Surrogate-model predictions

I4/mcm Ta2B(001) on P-4m2 AlInAs2(112) [zincblende (110)] / ML-predicted r2SCAN+rVV10 (remark: this method failed a lab check: work of separation) / W_sep 2.5 J m⁻²